* Gd1 Se3 Sn7 Te4 (I41/amd): ML-DFT (r2SCAN) (remark: without LO-TO splitting) highest phonon wavenumber at q = 0 (without LO–TO splitting) 141 1/cm
* Ge1 Na2 O10 Ti1 V2 (C2/c): ML-hybrid DFT (HSE06) (remark: without LO-TO splitting) highest phonon wavenumber at q = 0 (without LO–TO splitting) 1003 1/cm
* Co1 F6 Mg1 Zn1 (P-1): ML-r²SCAN+U (remark: without LO-TO splitting) highest phonon wavenumber at q = 0 (without LO–TO splitting) 524 1/cm
* Rb3SbO4(OH)2·2H2O (P21/c): ML-DFT (r2SCAN) (remark: without LO-TO splitting) highest phonon wavenumber at q = 0 (without LO–TO splitting) 3720 1/cm
* CuSbTe (P1): ML-DFT (r2SCAN) (remark: without LO-TO splitting) highest phonon wavenumber at q = 0 (without LO–TO splitting) 182 1/cm
* F8 Rb1 Re1 (P4/nmm): ML-DFT (r2SCAN) (remark: without LO-TO splitting) highest phonon wavenumber at q = 0 (without LO–TO splitting) 747 1/cm
* NaYBr4 (P2/c): ML-DFT (r2SCAN) (remark: without LO-TO splitting) highest phonon wavenumber at q = 0 (without LO–TO splitting) 224 1/cm
* Fe1 Mo2 O8 Rh3 (R3m): ML-DFT (r2SCAN) (remark: without LO-TO splitting) highest phonon wavenumber at q = 0 (without LO–TO splitting) 669 1/cm
* Cd2 Co4 Ge2 O18 P3 (P4122): ML-r²SCAN+U (remark: without LO-TO splitting) highest phonon wavenumber at q = 0 (without LO–TO splitting) 1041 1/cm
* B2 Ba2 Ca1 Ge4 O14 (I-42m): ML-DFT (r2SCAN) (remark: without LO-TO splitting) highest phonon wavenumber at q = 0 (without LO–TO splitting) 1063 1/cm
* RbGeI3 (Pnma): ML-r²SCAN+rVV10 (remark: without LO-TO splitting) highest phonon wavenumber at q = 0 (without LO–TO splitting) 160 1/cm
* Ca1 O10 U3 (P-1): ML-DFT (r2SCAN) (remark: without LO-TO splitting) highest phonon wavenumber at q = 0 (without LO–TO splitting) 838 1/cm